These calculated values have been blurred a little, so none is exact

approximate hybrid DFT (HSE06) run on monoclinic HfO₂ [P2₁/c], zirconium-vacancy pair (Zr_Hf–Va_O) finished: binding energy (positive if they attract) (Zr_Hf(0) + v_O(+1) → Zr_Hf–v_O(+1)) = -0.04 eV
approximate hybrid DFT (HSE06) run on corundum (Al₂O₃), carbon-silicon pair (C_O–Si_Al) finished: binding energy (positive if they attract) (C_O(+2) + Si_Al(+1) → C_O–Si_Al(+3)) = -0.22 eV
approximate hybrid DFT (HSE06) run on GaInO₄Zn [P2/m], tungsten-fluorine pair (W_In–Fᵢ), ordered alloy structure (remark: F_i can rearrange into a lower defect) finished: binding energy (positive if they attract) (between neutral defects) = 2.78 eV
approximate hybrid DFT (HSE06) run on 4H-CSi, magnesium-carbon pair (Mg_Si–Cᵢ) (remark: Mg_Si–C_i can rearrange into a lower defect) finished: binding energy (positive if they attract) (Fermi level at mid-gap) = 2.44 eV
approximate hybrid DFT (HSE06) run on diamond cubic Si [Fd-3m], interstitial O next to interstitial O finished: binding energy (positive if they attract) (O_i(0) + O_i(0) → O_i–O_i(0)) = 0.59 eV
approximate hybrid DFT (HSE06) run on beta-Ga₂O₃ [C2/m], fluorine-vacancy pair (F_O–Va_O) finished: binding energy (positive if they attract) (between neutral defects) = 0.5 eV
approximate hybrid DFT (HSE06) run on AsGa, nitrogen-hydrogen pair (N_As–Hᵢ) finished: binding energy (positive if they attract) (between neutral defects) = 1.37 eV
approximate hybrid DFT (HSE06) run on diamond-cubic Ge [Fd-3m], In on Ge's site next to interstitial Li finished: binding energy (positive if they attract) (Fermi level at the conduction band's bottom) = 0.38 eV
approximate hybrid DFT (HSE06) run on AlN, hafnium-vacancy pair (Hf_Al–Va_Al) (remark: v_Al can rearrange into a lower defect) finished: binding energy (positive if they attract) (Hf_Al(+1) + v_Al(-3) → Hf_Al–v_Al(-2)) = 2.18 eV
approximate hybrid DFT (HSE06) run on h-BN [P63/mmc], Be on B's site next to a vacancy of B (remark: Be_B–v_B(0) can rearrange into a lower defect; Be_B–v_B(0) has rearranged away from the named sites; Be_B–v_B can rearrange into a lower defect; v_B can rearrange into a lower defect) finished: binding energy (positive if they attract) (Fermi level at the valence band's top) = 2.27 eV
approximate hybrid DFT (HSE06) run on GaN, calcium-phosphorus pair (Ca_Ga–P_N) (remark: Ca_Ga–P_N can rearrange into a lower defect) finished: binding energy (positive if they attract) (Fermi level at mid-gap) = -0.42 eV
approximate hybrid DFT (HSE06) run on alpha-quartz O₂Si [P3₂21], tin-vacancy pair (Sn_Si–Va_Si) (remark: Sn_Si–v_Si(-1) can rearrange into a lower defect; Sn_Si–v_Si can rearrange into a lower defect) finished: binding energy (positive if they attract) (Fermi level at mid-gap) = 2.38 eV
approximate hybrid DFT (HSE06) run on cubic O₃Y₂ [Ia3̄], silicon-vacancy pair (Si_Y–Va_O) finished: binding energy (positive if they attract) (Si_Y(+1) + v_O(+2) → Si_Y–v_O(+3)) = 0.86 eV
approximate hybrid DFT (HSE06) run on bixbyite In₂O₃, nitrogen-silicon pair (N_O–Si_In) (remark: N_O–Si_In(+5) has rearranged away from the named sites; N_O–Si_In(+5) may not be converged; the host may rearrange around N_O–Si_In(+5); N_O(+5) may not be converged) finished: binding energy (positive if they attract) (Fermi level at the host's own trapped hole's level) = 0.02 eV
approximate hybrid DFT (HSE06) run on zinc-blende CdTe [F-43m], In on Cd's site next to interstitial H finished: binding energy (positive if they attract) (Fermi level at mid-gap) = -0.07 eV
approximate hybrid DFT (HSE06) run on quartz-type GeO₂, hafnium-phosphorus pair (Hf_Ge–P_Ge) finished: binding energy (positive if they attract) (Fermi level at mid-gap) = 0.52 eV
approximate hybrid DFT (HSE06) run on HfO₄Si [I4₁/amd], phosphorus-vacancy pair (P_Si–Va_O) finished: binding energy (positive if they attract) (P_Si(-1) + v_O(-2) → P_Si–v_O(-3)) = 1.62 eV
approximate hybrid DFT (HSE06) run on 2H-WSe2 [P63/mmc], Re on W's site next to a vacancy of Se (remark: the donor level of Re_W is probably too deep) finished: binding energy (positive if they attract) (Fermi level at mid-gap) = 0.33 eV
approximate hybrid DFT (HSE06) run on zinc-blende SiGe [F-43m], P on Si's site next to a vacancy of Ge, an ordered alloy (remark: P_Si–v_Ge(-2) can rearrange into a lower defect; P_Si(+1) can rearrange into a lower defect; v_Ge(-3) can rearrange into a lower defect) finished: binding energy (positive if they attract) (P_Si(+1) + v_Ge(-3) → P_Si–v_Ge(-2)) = 1.64 eV